Estimated by a model fitted to DFT

{"compound": "SiGe, ordered as zinc blende (the real alloy is random)", "system": "Fe_i interstitial paired with a H_i interstitial", "method": "ML-estimated HSE06", "energy lowering upon pairing, Fe_i(0) + H_i(-1) → Fe_i–H_i(-1) [eV]": 0.42}
{"compound": "Si2N2O", "space_group": "Cmc21", "system": "W on Si's site next to a vacancy of O", "method": "ML-estimated HSE06", "binding energy (positive if they attract) (W_Si(0) + v_O(0) → W_Si–v_O(0)) [eV]": 1.51}
{"compound": "InGaZnO4", "space_group": "P2/m", "system": "substitutional Fe on the Zn sublattice paired with a Ga vacancy, an ordered alloy", "method": "ML-estimated HSE06", "stabilization energy of the pair in Fe_Zn(+1) + v_Ga(-2) → Fe_Zn–v_Ga(-1) [eV]": 1.13}
{"compound": "fluorite CeO2", "system": "substitutional Cl on the O site and Hf substituting for Ce on neighbouring sites", "method": "ML-HSE06", "binding energy (attraction positive) for Cl_O(+3) + Hf_Ce(0) → Cl_O–Hf_Ce(+3) [eV]": 0.64}